* YPt3Ge [P4mm]: ML-r²SCAN 700–1350 nm absorption cross section per volume of a sphere in water in the small-particle limit 4.5 μm²/μm³
* Ti4AlC2 [Cmcm]: ML-r²SCAN 700–1350 nm absorption cross section per volume of a sphere in water in the small-particle limit 6.3 μm²/μm³
* CaNiRhAs<sub>2</sub> [I-4m2, no. 119]: ML-r²SCAN 700–1350 nm absorption cross section per volume of a sphere in water in the small-particle limit 7.7 μm²/μm³
* Na<sub>6</sub>Li<sub>2</sub>IrRu<sub>6</sub>O<sub>17</sub> [C2/m, no. 12]: ML-r²SCAN 700–1350 nm absorption cross section per volume of a sphere in water in the small-particle limit 7.5 μm²/μm³
* Y6Cd23As [Fm-3m]: ML-r²SCAN 700–1350 nm absorption cross section per volume of a sphere in water in the small-particle limit 4.3 μm²/μm³
* La<sub>4</sub>RuPtSn<sub>2</sub> [P-6m2, no. 187]: ML-r²SCAN 700–1350 nm absorption cross section per volume of a sphere in water in the small-particle limit 5.9 μm²/μm³
* Ba2Ni2Ga [C2/c]: ML-r²SCAN 700–1350 nm absorption cross section per volume of a sphere in water in the small-particle limit 5.7 μm²/μm³
* Zr<sub>5</sub>Al<sub>2</sub>S<sub>2</sub> [Cmce, no. 64]: ML-r²SCAN 700–1350 nm absorption cross section per volume of a sphere in water in the small-particle limit 5.4 μm²/μm³
* Hf<sub>2</sub>NiH<sub>2</sub>Ir<sub>3</sub>Pt<sub>6</sub> [Pmmm, no. 47]: ML-r²SCAN 700–1350 nm absorption cross section per volume of a sphere in water in the small-particle limit 4.0 μm²/μm³
* Ba<sub>2</sub>Ni<sub>4</sub>Zn<sub>3</sub>Sn [F-43m, no. 216]: ML-r²SCAN 700–1350 nm absorption cross section per volume of a sphere in water in the small-particle limit 5.9 μm²/μm³
* Ca<sub>2</sub>La<sub>3</sub>Sb<sub>3</sub> [P6<sub>3</sub>/mcm, no. 193]: ML-r2SCAN+rVV10 700–1350 nm absorption cross section per volume of a sphere in water in the small-particle limit 7.5 μm²/μm³
* La<sub>5</sub>Ti<sub>2</sub>Al<sub>2</sub>Zn<sub>2</sub> [P-1, no. 2]: ML-r²SCAN 700–1350 nm absorption cross section per volume of a sphere in water in the small-particle limit 4.3 μm²/μm³
* HfIr<sub>6</sub>Ge<sub>5</sub> [Cmmm, no. 65]: ML-r²SCAN 700–1350 nm absorption cross section per volume of a sphere in water in the small-particle limit 5.3 μm²/μm³
* La<sub>3</sub>Mg<sub>6</sub>SiSn<sub>3</sub>Ir<sub>2</sub> [I4mm, no. 107]: ML-r²SCAN 700–1350 nm absorption cross section per volume of a sphere in water in the small-particle limit 5.1 μm²/μm³
* Zr<sub>6</sub>RuPd [I4/mmm, no. 139]: ML-r²SCAN 700–1350 nm absorption cross section per volume of a sphere in water in the small-particle limit 3.9 μm²/μm³
* CuPtZnIn [Immm, no. 71]: ML-r²SCAN 700–1350 nm absorption cross section per volume of a sphere in water in the small-particle limit 3.4 μm²/μm³